Estimates, from a fitted model

# ML-estimated band-gap energy [eV]; ML-estimated volume per atom [Å³]; ML-estimated formation enthalpy [eV/atom]; ML-estimated modulus of compression [GPa]; ML-estimated modulus of elasticity [gigapascals]
rhombohedral WS<sub>1.79</sub>Se<sub>0.21</sub> (#160) is 2.0, 18.00, -0.87, 62, 107
Ga<sub>4</sub>As<sub>2</sub>Se<sub>9</sub> is 1.9, 25.5, -0.52, 27.2, 44.7
monoclinic Gd<sub>4</sub>Zr(SeO)<sub>4</sub> (#12) is 1.2, 19.65, -2.96, 89, 111
Ca<sub>2</sub>TiOF<sub>6</sub> is 4.9, 13.00, -3.87, 68, 98
EuTe<sub>0.75</sub>Se<sub>0.25</sub> is 2.0, 34.2, -2.02, 41.8, 60
CuBSe<sub>2</sub> is 3.0, 16.96, -0.25, 99, 125
Br<sub>6</sub>Mn<sub>4</sub>Se is 4.0, 26.5, -1.15, 23.9, 28.4
Rb<sub>2</sub>LaMn<sub>2</sub>As<sub>3</sub> is 0.8, 27.7, -0.80, 32.0, 47.7
SiCoClO4 is 4.0, 13.73, -1.86, 59, 84
Na2ZnSnS4 is 2.6, 24.4, -0.99, 30.1, 28.2
Ir<sub>5.98</sub>P<sub>0.02</sub>Zn<sub>32</sub>S<sub>21</sub> is 2.1, 18.08, -0.73, 86, 97
SrAgP<sub>0.97</sub>As<sub>0.03</sub> is 1.1, 23.2, -0.80, 59, 93
monoclinic InLa<sub>2</sub>Se<sub>4</sub>Cl (#12) is 1.8, 26.3, -1.82, 54, 66
BaSbBrO<sub>2</sub> is 3.5, 22.1, -2.21, 38.5, 48.5
Rb<sub>0.1</sub>Li<sub>0.9</sub>F is 12.1, 9.87, -3.18, 57, 87
Mg2Cd3S5 is 3.3, 23.8, -1.12, 59, 49.2
ErYbS3 is 2.1, 22.3, -2.27, 77, 92
TiRb₂I₆ is 1.0, 40.8, -1.26, 11.9, 14.9
Al0.12Ga0.38In0.5P0.96As0.04 is 2.0, 22.8, -0.45, 77, 103
CaMo<sub>3</sub>O<sub>14</sub>V<sub>2</sub> is 1.7, 14.37, -2.29, 49.2, 78
MgV<sub>2</sub>FeO<sub>7</sub> is 1.9, 12.65, -2.39, 88, 120
LaSrCeAsO₆ is 2.4, 14.83, -3.13, 101, 127
Ba<sub>4</sub>Er<sub>3</sub>S<sub>8</sub>Cl is 3.0, 27.3, -2.44, 54, 72
Na<sub>7</sub>NbN<sub>4</sub> is 2.1, 15.37, -0.49, 54, 74